Estimates for ideal, clean interfaces

Calculations on Hf5Ge3(0001) [P63/mcm]/La(0001) [P63/mmc] with ML-estimated r2SCAN+rVV10 yield a work of separation of 2.45 J/m2.
Calculations on PtGe(011) [Pnma]/Sb2Te2Se(0001) [R-3m] with ML-estimated r2SCAN+rVV10 (remark: this method failed a lab check: work of separation) yield a work of separation of 0.42 J/m2.